We used a machine-learned model to estimate what the named method would give for every value below; these are not calculations or measurements. Some random noise has been added.

With the estimated r²SCAN functional, the bulk-to-interface segregation energy for a single copper interstitial sitting between the FeCo2Si film and the Si(110) surface (remark: an idealized interface) works out to -1.7 eV.
Q: What is the estimated r²SCAN solute segregation energy (energy with the dopant at its preferred interface site less that with it in the semiconductor) for a single zinc interstitial at the Si(100) face beneath a layer of Mo (remark: an idealized interface)? A: -1.8 eV.
In this work, the segregation energy (dopant energy at the best interface site minus that inside the semiconductor) for an interface between BaSi6 and Si(100) containing aluminum on the Si sublattice (remark: an idealized interface) at the estimated r²SCAN level is -0.9 eV.
The estimated r²SCAN prediction for the segregation energy (dopant energy at the best interface site minus that inside the semiconductor) of an interface between VRh and Si(100) containing a single antimony atom replacing Si (remark: an idealized interface) is -0.8 eV.
For reference, the estimated r²SCAN segregation energy (minimum dopant energy over interface sites minus its energy within the semiconductor) for interstitial boron at the junction of Cd and Si(111) (remark: an idealized interface) is -1.9 eV.
In estimated r²SCAN, the interface segregation energy (lowest-energy interface site minus semiconductor bulk site) associated with an interstitial oxygen atom at the buried interface of TiAl (L10)-covered Ge(111) (remark: an idealized interface) is -2.30 eV.
In the estimated r²SCAN description of carbon substituting for Si at the Si(110) face beneath a layer of LaGe (remark: an idealized interface), the interface segregation energy (referenced to the dopant inside the semiconductor, negative if the best interface site attracts it) is -1.06 eV.
Within estimated r²SCAN, the interface segregation energy (referenced to the dopant inside the semiconductor, negative if the best interface site attracts it) for the Ni_i defect at the interface of Hf3Ge2 (U3Si2 type) on Si(100) (remark: an idealized interface) comes to -0.9 eV.
Question: For an interstitial chromium atom located at the Ge(100)/Mo boundary (remark: an idealized interface), what is the solute segregation energy (energy with the dopant at its preferred interface site less that with it in the semiconductor) in estimated r²SCAN? Answer: -1.87 eV.
